Values estimated by a neural network for known or invented materials.

ZrRhGa in Pnma by ML-r2SCAN → root-mean-square Fermi velocity 3.87 ×10⁵ m/s
tetragonal LaGa₂Pd₂ in I4/mmm by ML-r2SCAN → ε_2^inter(3 eV) 7.19